Machine-learning estimates for real and hypothetical materials:

Calculations on the monolayer PtS2/RhTe2 interface with ML-r2SCAN+rVV10 yield an unrelaxed work of separation W_sep of 0.34 J/m^2. With ML-hybrid DFT (HSE06), we obtain for orthorhombic BaCa3Mg3BeSe8 [Amm2] an estimated electronic band gap of 2.88 eV. Calculations on the (310) surface of monoclinic lanthanum oxide (La5O7) [C2/m] with ML-DFT (r2SCAN) yield a work function φ of 2.16 eV. Calculations on orthorhombic Mg2BiSb3Rh4 [Pmmn] with ML-DFT (r2SCAN) yield a formation energy from the elements of -0.49 eV per atom. Calculations on non-crystalline AlSiOxNy (Al:Si = 61:39, O:N = 80:20) with ML-DFT (r2SCAN) (remark: a learned potential made the glass) yield an estimated gap with tail states of 3.56 eV. Calculations on a dilute Cu solute in Rh [Fm-3m] with ML-DFT (r2SCAN) yield a heat of solution ΔH_sol from the pure element of 0.30 eV. With ML-DFT (r2SCAN), we obtain for tetragonal beryllium indium aluminum telluride (BeInAlTe4) [I-4] an electron band mass of 0.43 m₀. With ML-r2SCAN+rVV10, we obtain for monoclinic K5Rb2HgGeTe7 [C2] an electron band mass of 1.94 m₀. Calculations on orthorhombic zinc chromate(VI) (ZnCrO4) [Cmcm] with ML-DFT (r2SCAN) yield a high-frequency dielectric constant of 4.45. Calculations on non-crystalline Sn0.71Ga0.25Zn0.04O1.835 with ML-r2SCAN with HSE06's shift (remark: a learned potential made the glass; this method failed a lab check) yield an estimated optical band gap Eg from the Tauc plot of 2.32 eV. With ML-DFT (r2SCAN), we obtain for trigonal BiAs3O6 [P-3] an optical dielectric constant calculated with r2SCAN of 4.12. Calculations on orthorhombic BaMnO2I [Cmcm] with ML-r2SCAN+U yield a hole eff. mass of 2.86 m₀.